Calculated results with some random noise added

SiC [F-43m], platinum interstitial migration, 3C, 2+ charge state; approximate HSE; migration barrier (in all three dimensions) 1.76 eV
ZnTe [F-43m], molybdenum interstitial migration, zinc-blende, neutral charge state; approximate HSE (remark: The search reached its limit of time before it had tried every likely hop, so a lower path is likelier than usual; At the highest saddle the closed shell isn't the lowest electronic state; If the spin changes on the way, to 4 unpaired electrons, the barrier in r2SCAN could be as low as 0.58 eV; If the spin changes on the way, to 4 unpaired electrons, the barrier in HSE06 could be as low as 0.59 eV; If the spin changes on the way, to 2 unpaired electrons, the barrier in r2SCAN in the smaller cell could be as low as 1.16 eV); migration barrier (in all three dimensions) 1.81 eV
Al5Y3O12 [Ia-3d], arsenic interstitial migration, garnet, 3+ charge state; approximate r²SCAN; migration barrier (along [1 1 1]) 0.59 eV
InP [F-43m], sulfur interstitial migration, zinc-blende, neutral charge state; approximate r²SCAN; migration barrier (in all three dimensions) 0.97 eV
BN [F-43m], zirconium interstitial migration, zinc-blende, 2+ charge state; approximate HSE; migration barrier (in all three dimensions) 3.86 eV
C [Fd-3m], Cr migration by the interstitial mechanism, diamond-cubic, charge 0; approximate HSE (remark: At the highest saddle the closed shell isn't the lowest electronic state); migration barrier (in all three dimensions) 2.38 eV
In2O3 [Ia-3], molybdenum interstitial migration, bixbyite, 6+ charge state; approximate r²SCAN (remark: r2SCAN's barrier changed by -0.56 eV from the smaller supercell to the larger, so it may not be converged in the cell's size; In r2SCAN another form that isn't compact lies up to 0.7 eV below the one that the barrier counts from; The lowest form's or the saddle's largest moves, in the smaller cell and then in HSE06, add up to over 0.8 Å, so HSE06's value is less sure); migration barrier (in all three dimensions) 2.28 eV
AlN [P63mc], vacancy-mediated carbon diffusion on the nitrogen sublattice, wurtzite, neutral charge state; approximate r²SCAN; migration barrier (within the (0 0 1) plane) 5.06 eV
YOF [R-3m], lanthanum interstitial migration, rhombohedral, 3+ charge state; approximate HSE (remark: In r2SCAN the search met a form with two or more host atoms on other elements' sites, 3.7 eV under the path's top); migration barrier (within the (0 0 1) plane) 3.66 eV
AlLaO3 [R-3c], phosphorus interstitial migration, rhombohedral, 1- charge state; approximate r²SCAN (remark: r2SCAN's barrier changed by -0.32 eV from the smaller supercell to the larger, so it may not be converged in the cell's size); migration barrier (in all three dimensions) 0.9 eV
TiN [Fm-3m], vacancy-mediated manganese diffusion on the titanium sublattice, rock-salt; approximate r²SCAN; migration barrier (in all three dimensions) 3.52 eV
Si2N2O [Cmc21], lithium interstitial migration, orthorhombic, 1+ charge state; approximate HSE; migration barrier (along [0 0 1]) 0.29 eV
Al2O3 [R-3c], chlorine interstitial migration, corundum, 1+ charge state; approximate r²SCAN; migration barrier (in all three dimensions) 1.47 eV
SnO2 [P42/mnm], iron interstitial migration, rutile, 2+ charge state, unpaired electrons: 4; approximate r²SCAN (remark: In r2SCAN, at the highest saddle, a mostly filled level lies 0.29 eV above the host's conduction edge, so with that method's gap the defect may not hold this charge there); migration barrier (along [0 0 1]) 1.35 eV
ZrSiO4 [I41/amd], In migration by the interstitial mechanism, zircon-type, charge +3; approximate r²SCAN; migration barrier (along [0 0 1]) 0.27 eV
HfO2 [Pca21], vacancy-mediated silicon diffusion on the hafnium sublattice, polar orthorhombic, 4- charge state; approximate r²SCAN; migration barrier (along [1 0 0]) 3.25 eV
GaAs [F-43m], ruthenium interstitial migration, zinc-blende, neutral charge state, unpaired electrons: 2; approximate r²SCAN (remark: The search reached its limit of time before it had tried every likely hop, so a lower path is likelier than usual); migration barrier (in all three dimensions) 1.22 eV
ZnO [P63mc], sodium interstitial migration, wurtzite, 1+ charge state; approximate r²SCAN; migration barrier (within the (0 0 1) plane) 1.3 eV
BAs [F-43m], Br migration by the interstitial mechanism, zinc-blende, charge +1; approximate r²SCAN; migration barrier (in all three dimensions) 0.78 eV
GaSb [F-43m], zinc interstitial migration, zinc-blende, neutral charge state; approximate r²SCAN (remark: At the lowest form or the saddle a carrier is only weakly bound, and spreads over much of the supercell); migration barrier (in all three dimensions) 1.17 eV
TiO2 [P42/mnm], vacancy-mediated sulfur diffusion on the oxygen sublattice, rutile, 2+ charge state; approximate HSE; migration barrier (within the (0 0 1) plane) 1.62 eV
WSe2 [P63/mmc], sodium interstitial migration, bulk 2H, 1+ charge state; approximate r²SCAN (remark: r2SCAN's barrier changed by -0.11 eV from the smaller supercell to the larger, so it may not be converged in the cell's size); migration barrier (within the (0 0 1) plane) 0.95 eV
Y2O3 [Ia-3], lanthanum interstitial migration, bixbyite, 3+ charge state; approximate r²SCAN; migration barrier (in all three dimensions) 1.77 eV
Ga2O3 [C2/m], vacancy-mediated chlorine diffusion on the oxygen sublattice, β-phase, 3+ charge state; approximate r²SCAN (remark: The guest and the vacancy have formal charges of one sign, so they may repel, and be kept together only by the definition); migration barrier (along [0 1 0]) 2.19 eV
Ge [Fd-3m], vacancy-mediated antimony diffusion on the germanium sublattice, diamond-cubic, 2- charge state, unpaired electrons: 1; approximate r²SCAN (remark: At the lowest form or the saddle a carrier is only weakly bound, and spreads over much of the supercell; The program warned of excitonic_instability at the lowest form or on the highest hop, so an electronic state may not be the lowest); migration barrier (in all three dimensions) 0.75 eV
GaP [F-43m], gold interstitial migration, zinc-blende, 1- charge state; approximate r²SCAN; migration barrier (in all three dimensions) 0.95 eV
MgO [Fm-3m], nitrogen interstitial migration, rock-salt, 1+ charge state, unpaired electrons: 2; approximate r²SCAN; migration barrier (in all three dimensions) 1.94 eV
ZrO2 [P21/c], Li migration by the interstitial mechanism, monoclinic, charge +1; approximate r²SCAN; migration barrier (within the (1 0 0) plane) 2.13 eV
SnO [P4/nmm], molybdenum interstitial migration, tetragonal, 2+ charge state, unpaired electrons: 2; approximate HSE (remark: The search reached its limit of time before it had tried every likely hop, so a lower path is likelier than usual); migration barrier (within the (0 0 1) plane) 1.57 eV
ZnS [F-43m], nitrogen interstitial migration, zinc-blende, 1+ charge state, unpaired electrons: 2; approximate HSE (remark: If the spin changes on the way, to 0 unpaired electrons, the barrier in r2SCAN could be as low as 1.32 eV; If the spin changes on the way, to 0 unpaired electrons, the barrier in HSE06 could be as low as 1.35 eV; In r2SCAN, in the smaller cell, this record's own spin lies at only 1.59 eV at the highest saddle of the path with 0 unpaired electrons); migration barrier (in all three dimensions) 1.85 eV
AlAs [F-43m], silicon interstitial migration, zinc-blende, 2+ charge state; approximate r²SCAN (remark: At the highest saddle the closed shell isn't the lowest electronic state); migration barrier (in all three dimensions) 1.07 eV